Calculated results with some random noise added

{"compound": "4H-SiC", "system": "O on the C sublattice paired with the Al_Si substitutional defect at nearest-neighbour distance", "method": "approximate HSE06", "binding energy evaluated at the conduction band's bottom [eV]": 0.97}
{"compound": "corundum (Al2O3)", "system": "C on O's site next to Ga on Al's site", "method": "approximate HSE06", "+2/0 thermodynamic level below the CBM [eV]": 5.33}
{"compound": "m-HfO2", "system": "F_O-V_Hf pair", "method": "approximate HSE06", "remark": "the host may rearrange around F_O–v_Hf(+2); a lower state of F_O–v_Hf(+2) may be missing; v_Hf(+1) can rearrange into a lower defect; the host may rearrange around v_Hf(+1); a lower state of v_Hf(+1) may be missing", "stabilization energy of the pair in F_O(+1) + v_Hf(+1) → F_O–v_Hf(+2) [eV]": 0.42}
{"compound": "α-quartz SiO2", "system": "extra, interstitial fluorine atom beside germanium at a silicon site", "method": "approximate HSE06", "remark": "Ge_Si–F_i can rearrange into a lower defect; F_i can rearrange into a lower defect", "neutral-state association energy [eV]": 0.02}
{"compound": "wurtzite AlN", "system": "complex of the Y_Al substitutional defect and Li on the Al sublattice at nearest-neighbour separation", "method": "approximate HSE06", "energy of the -1/-2 transition above the valence band top [eV]": 1.63}